# ML estimates for known or invented materials (not simulated directly)

compound	symmetry	theory	direct-transition absorption onset at α = 10 × 10⁴ cm⁻¹ [eV]
Li2YCeTi4O12	C2	ML-r2SCAN+U shifted to the HSE06 gap	4.34
CaSn2Ge3O10	I-4	ML-r2SCAN shifted to the HSE06 gap	3.63
K3GdCl6	P2_1/c	ML-r2SCAN+rVV10 shifted to the HSE06 gap	7.35
PH13N14F8	P1	ML-r2SCAN+rVV10 shifted to the HSE06 gap	6.65
AgSeTeO6	C2/c	ML-r2SCAN shifted to the HSE06 gap	1.95
ThIn4C4	I4/m	ML-r2SCAN shifted to the HSE06 gap	1.57
C8H14NiO12	P21	ML-r2SCAN+rVV10 shifted to the HSE06 gap	5.74
NaRuO(PO4)	C2/c	ML-r2SCAN+U shifted to the HSE06 gap	2.63